A fitted model's guesses for possibly hypothetical materials (not simulated directly).

With ML-r2SCAN, we obtain for B1 Fe2 Tc1 in I-4, No. 82 a v_F,rms of 1.8 ×10⁵ m/s.